ML-r2SCAN+rVV10 gives the (22-1) facet of niobium(III) iodide (NbI3) (C2/m, no. 12) an IP of 5.30 eV.
ML-DFT (r2SCAN) gives a dilute Te solute in Nb (P63/mmc) a solution energy relative to the elemental solute of -0.61 eV.
ML-DFT (r2SCAN) predicts that Hf3Al3Zn3In2Co (Amm2) has a bulk modulus B_0 of 113 GPa.
ML-r2SCAN+rVV10 with HSE06 band edges gives monolayer PbI2 on Sn(101) (remark: this method failed a lab check) an n-type barrier height of -0.08 eV.
ML-r2SCAN+rVV10 predicts that glassy Si8Te61Se31 (remark: a learned potential made the glass) has an E_form of 0.01 eV atom⁻¹.
ML-DFT (r2SCAN) predicts that BiPuRb2STe3 (P2_1/c, no. 14) has a shear modulus μ of 14.1 GPa.
ML-DFT (r2SCAN) gives the (112) facet of Ba3LaSr12 (P4/mmm, no. 123) a H adsorption energy (r2SCAN) of -0.86 eV.
ML-r2SCAN+rVV10 with HSE06 band edges gives trigonal BaMg2As2(10-11) on rhombohedral CdCl2(0001), coincidence cell 2 a valence-band edge of the film above that of the substrate of 4.69 eV.